Surrogate-model predictions

| formula | theory | remark | work of separation [J/m²] |
|---|---|---|---|
| MoS2(0001) [R3m] grown on AgCd2GaS4(110) [Pmn21] | ML-predicted r²SCAN+rVV10 | - | 0.25 |
| P63/mmc Nb2AlC(0001) on Fm-3m SrSe(100) | ML-predicted r²SCAN+rVV10 | this method failed a lab check: work of separation | 1.37 |
| Bi2Ru2O7(100) [Fd-3m] grown on TaO2(110) [P42/mnm] | ML-predicted r²SCAN+rVV10 | - | 2.03 |
| Pb(111)/Al-terminated V2AlC(0001) interface | ML-predicted r²SCAN+rVV10 | this method has passed no lab check, and failed one on pairs that react | 1.39 |
| Ru(0001)/Bi2O3(010) interface | ML-predicted r²SCAN+rVV10 | this method failed a lab check: a work of adhesion's change between two substrates | 1.17 |
| SnO2(101) [P42/mnm] grown on Ba3V2O8(0001) [R-3m] | ML-predicted r²SCAN+rVV10 | - | 0.77 |
| NbIr3(111) [Pm-3m] grown on Na2O(110) [Fm-3m] | ML-predicted r²SCAN+rVV10 | this method failed a lab check: work of separation | 1.56 |
| ScRh3(100) [Pm-3m] grown on Au(100) [Fm-3m] | ML-predicted r²SCAN+rVV10 | - | 3.52 |
| IrO2(100) [P42/mnm] grown on MgAg(110) [Pm-3m] | ML-predicted r²SCAN+rVV10 | - | 3.76 |
| Fm-3m Co2MnGa(110) on R-3m PtCoO2(01-12) | ML-predicted r²SCAN+rVV10 | - | 2.89 |
| KO(110) [Cmce] grown on BeTe(110) [F-43m] | ML-predicted r²SCAN+rVV10 | - | 0.34 |
| Th(100) [Fm-3m] grown on GaN(100) [F-43m] | ML-predicted r²SCAN+rVV10 | this method failed a lab check: work of separation | 4.82 |
| Pm-3m NdB6(111) on P-62m TaN(10-10) | ML-predicted r²SCAN+rVV10 | - | 3.39 |
| ZrRu(110) [Pm-3m] grown on SiC2N4(111) [Pn-3m] | ML-predicted r²SCAN+rVV10 | this method failed a lab check: work of separation | 1.98 |
| P4mm BaTiO3(100) on Fm-3m KCl(100) | ML-predicted r²SCAN+rVV10 | - | 0.4 |
| Pd(100) [Fm-3m] grown on HfB2(0001) [P6/mmm] | ML-predicted r²SCAN+rVV10 | - | 6.15 |